TbRhSn (I4/mmm), (101) surface by ML-r²SCAN -> direction-averaged surface stress (tensile positive) 0.99 N/m
AuSc2 (Fd-3m), (110) surface by ML-r²SCAN -> direction-averaged surface stress (tensile positive) 1.01 N/m